Compound, Space group, System, Theory, Remark, Ionisation energy [eV]
Ba10Ta4B6Pb3O34, No. 4, "(101) surface, from the bulk band edges", ML-r2SCAN, -, 4.96
CuMnO(BO3), No. 62, "(010) surface, from the bulk band edges", ML-r2SCAN+U, -, 5.85
Mg2Ta2O7, No. 12, "(120) surface, from the bulk band edges", ML-r2SCAN, -, 8.41
Sc2GeO4, Pnma, "(001) surface, from the bulk band edges", ML-HSE06, -, 5.92
RhSbAs, No. 14, "(010) surface, from the bulk band edges", ML-r2SCAN, -, 5.21
AuNi2Fe(PO4)3, No. 74, "(100) surface, from the bulk band edges", ML-r2SCAN+U, -, 7.31
LaScO3 (lanthanum scandate), No. 62, "(100) surface, from the bulk band edges", ML-r2SCAN, -, 6.22
Sr2ZrO4, No. 139, "(101) surface, from the bulk band edges", ML-r2SCAN, -, 4.65
ordered Cd0.2Mg0.8O, No. 119, "(1110) surface, from the bulk band edges", ML-r2SCAN, -, 5.33
BeHfN2, No. 122, "(110) surface, from the bulk band edges", ML-r2SCAN, -, 4.67
Ba3NbP3S, No. 62, "(011) surface, from the bulk band edges", ML-r2SCAN+rVV10, -, 3.58
SrZr3SiSnO11, No. 2, "(10-2) surface, from the bulk band edges", ML-HSE06, -, 7.93
Sr2MgSi2O7, P-421m, "(001) surface, from the bulk band edges", ML-HSE06, -, 4.03
CuWO4 (copper tungstate), No. 63, "(001) surface, from the bulk band edges", ML-HSE06, -, 8.49
Mg2Ge2As3N, No. 5, "(100) surface, from the bulk band edges", ML-HSE06, -, 5.29
Sr9Ti2Zn4Mo3O26, No. 14, "(010) surface, from the bulk band edges", ML-r2SCAN, -, 6.28
Bi2SiSe5, No. 12, "(10-1) surface, from the bulk band edges", ML-HSE06, -, 5.64
ordered Mg0.4Cd0.2Zn0.4Te, No. 119, "(1110) surface, from the bulk band edges", ML-r2SCAN+rVV10, -, 5.63
Ra2HIO6, No. 8, "(010) surface, from the bulk band edges", ML-HSE06, -, 6.50
BaNi2TiO5, No. 71, "(100) surface, from the bulk band edges", ML-HSE06, -, 5.32
SrBPO5, P3221, "(10-10) surface, from the bulk band edges", ML-HSE06, -, 8.53
Ac2Zr2Se7, No. 36, "(100) surface, from the bulk band edges", ML-r2SCAN, -, 5.10
Cs20In3GaPt16, Cmcm, "(170) surface, from the bulk band edges", ML-r2SCAN, -, 2.11
Ag2Cu2SeO5, No. 4, "(100) surface, from the bulk band edges", ML-r2SCAN, -, 5.30
Lu2MgTaO5N, No. 7, "(112) surface, from the bulk band edges", ML-r2SCAN, -, 6.27
Pb2NiF6, No. 147, "(0001) surface, from the bulk band edges", ML-r2SCAN+U, -, 6.95
MnBeSO, No. 224, "(221) surface, from the bulk band edges", ML-r2SCAN+rVV10, -, 5.54
Na2RuH2F8, C2/m, "(20-1) surface, from the bulk band edges", ML-HSE06, -, 8.85
RbSmP4O12, No. 15, "(110) surface, from the bulk band edges", ML-HSE06, 4f levels left out, 8.24
Ni2ZrF8, No. 23, "(031) surface, from the bulk band edges", ML-r2SCAN, -, 8.66
BaNiCoF7, Pnma, "(100) surface, from the bulk band edges", ML-r2SCAN+U, -, 7.95
RbBiSnSe4, No. 14, "(001) surface, from the bulk band edges", ML-HSE06, -, 4.92